Machine-learning estimates, not calculations

V(110) on ZrN(001) (rock salt structure); ML-r2SCAN+rVV10 (remark: this method has passed no lab check, and failed one on pairs that react); work of separation (WoS): 3.3 J/m²
YGe (001) on top of InS (010); ML-r2SCAN+rVV10 (remark: this method failed a lab check: work of separation); work of interfacial separation: 1.54 J/m²